Estimates only: a machine-learned model predicted what each named method would give, and no value below is a calculation or measurement. Some random noise has been added.

Q: What is the ML-predicted HSE06 pair binding energy for C on the Se sublattice in the first coordination shell of the Sb-on-Se substitution in monolayer MoSe2 (remark: all defects neutral)? A: 1.33 eV.
System: interstitial Hf attached to the vacancy-centred Si3V cluster in Ge (Fd-3m); functional: ML-predicted HSE06; neutral-interstitial binding energy: 3.9 eV.
ML-predicted HSE06 | Ta at an interstitial site paired with substitutional Ca on the Si site at nearest-neighbour distance in SiGe, ordered as zinc blende (the real alloy is random) (remark: all defects neutral) | pairwise binding energy | about 2.26 eV
When As substituting for Ge and Cl occupying one Ge site in adjacent positions in the germanium lattice is treated with ML-predicted HSE06, the association energy (energy released on pairing, with all species neutral) is about 1.3 eV.
Question: For the S interstitial at the buried interface of Cr3Ga-covered Si(001) (remark: an idealized interface), what is the interface segregation energy (referenced to the dopant inside the semiconductor, negative if the best interface site attracts it) in ML-predicted r2SCAN? Answer: -2.9 eV.
ML-predicted HSE06 puts the defect-defect binding energy for CaF2 containing a single Te atom replacing F and an extra N atom between lattice sites as nearest neighbours (remark: all defects neutral) at 3.2 eV.
Density functional theory with ML-predicted r2SCAN puts the segregation energy (minimum dopant energy over interface sites minus its energy within the semiconductor) for an interstitial Au atom at the interface of Ge(001) with an overlayer of ZrGe (remark: an idealized interface) at about -2.9 eV.
Using ML-predicted r2SCAN+rVV10, we find that the interfacial work of separation for the Sn(100)/B-ended ScB2(11-21) (aluminium diboride structure) junction incorporating B at 0.67 monolayer coverage (remark: this method has passed no lab check, and failed one on pairs that react) is about 1.1 J/m2.
The predicted segregation energy (dopant energy at the best interface site minus that inside the semiconductor) for one Sc atom in an interstitial position at the boundary between Ge(111) and a film of Y5Ge3 (remark: an idealized interface), using ML-predicted r2SCAN, is -2.9 eV.
The segregation energy (dopant energy at the best interface site minus that inside the semiconductor) for the N_i defect located at the Si(001)/Ta2Si boundary (remark: an idealized interface), according to ML-predicted r2SCAN, is -1.89 eV.
The entry for a vacancy decorated with four Te on adjacent substitutional sites in germanium records the ML-predicted HSE06 total binding energy (energy released on assembling the neutral cluster from isolated neutral defects) as 8.42 eV.
ML-predicted HSE06 capture energy (drop in energy on adding one neutral interstitial to the neutral cluster) for the defect in Si (Fd-3m) made by adding an interstitial Mn atom to a vacancy whose nearest neighbours include three Sb: about 2.0 eV.
The ML-predicted r2SCAN+rVV10 interfacial work of separation (both surfaces relaxed, impurity retained by the one that binds it more strongly) for a layer of Cu(111) on a substrate of Ti-ended aluminium diboride-type TiB2(0001) with B at 9.8 atoms per nm² sandwiched between them (remark: this method has passed no lab check, and failed one on pairs that react) is about 4.09 J/m2.
Property: segregation energy (final minus initial energy as the dopant leaves the semiconductor interior for the best interface site); system: substitutional Al at the plane of contact between Cu and SiGe(110) (remark: an idealized interface); ML-predicted r2SCAN value: about -0.5 eV.
As for In substituting for Si at the interface of Si(001) with an overlayer of PtSn2 (remark: an idealized interface), the segregation energy (negative when the best interface site is more stable than a site inside the semiconductor) with ML-predicted r2SCAN comes out at -2.1 eV.
The short answer is that the ML-predicted HSE06 interstitial detachment energy (cost of moving the added interstitial far from the cluster, all species neutral) for a single Ni interstitial held at the dopant-decorated vacancy Si2V in germanium is 3.91 eV.
